Surrogate-model predictions

We ran ML-estimated r2SCAN+rVV10 on the Sn (110)/TaP (001) interface and found that its W_sep is 3.22 J m⁻².